Estimated by a model fitted to DFT

| Crystal | Theory | Remark | Result |
|---|---|---|---|
| P4/mbm Mo3B2(110)/Pn-3m Cu2O(110) | ML-estimated r²SCAN+rVV10 | this method failed a lab check: work of separation | ideal work of separation (W_sep) 3.02 J/m² |
| Fm-3m DyH2(111) on Cmcm Al2TiO5(010) | ML-estimated r²SCAN+rVV10 | this method failed a lab check: work of separation | ideal work of separation (W_sep) 1.5 J/m² |
| Cmcm TiSi2(021)/P63/mmc Zr2N2S(0001) | ML-estimated r²SCAN+rVV10 | this method failed a lab check: work of separation | ideal work of separation (W_sep) 1.33 J/m² |
| P63/mmc NbSe2(0001)/P63/mmc BaAgP(0001) | ML-estimated r²SCAN+rVV10 | this method failed a lab check: work of separation | ideal work of separation (W_sep) 0.92 J/m² |
| P-4m2 InGaSb2(100) [zincblende (110)] on R-3m KErTe2(10-14) | ML-estimated r²SCAN+rVV10 | - | ideal work of separation (W_sep) 0.48 J/m² |
| P63/mmc Zr(10-11) on I-42d CdGeAs2(100) | ML-estimated r²SCAN+rVV10 | this method failed a lab check: work of separation | ideal work of separation (W_sep) 3.03 J/m² |
| I4/mmm Pt2Si(112)/P21212 Pd7Se4(010) | ML-estimated r²SCAN+rVV10 | - | ideal work of separation (W_sep) 2.36 J/m² |
| Cmcm CrB(010) on P4/mmm TiAl(001) | ML-estimated r²SCAN+rVV10 | - | ideal work of separation (W_sep) 6.77 J/m² |
| Fm-3m YH2(111) on Pnma CuSbS2(001) | ML-estimated r²SCAN+rVV10 | this method failed a lab check: work of separation | ideal work of separation (W_sep) 2.07 J/m² |
| Zn(0001) deposited on BaF2(110) | ML-estimated r²SCAN+rVV10 | this method failed a lab check: a work of adhesion's change between two substrates | separation work 0.41 J/m² |
| P63/mmc Os(0001) on R-3m RbSmO2(10-14) | ML-estimated r²SCAN+rVV10 | this method failed a lab check: work of separation | ideal work of separation (W_sep) 1.21 J/m² |
| Fd-3m Si(111) on I41/a CaZnF4(112) | ML-estimated r²SCAN+rVV10 | - | ideal work of separation (W_sep) 1.84 J/m² |